Surrogate-model predictions

[ML-HSE06] 4H-SiC, In replacing a C atom next to In at a Si site: reaction energy gain for In_C(+2) + In_Si(-1) → In_C–In_Si(+1) = 1.41 eV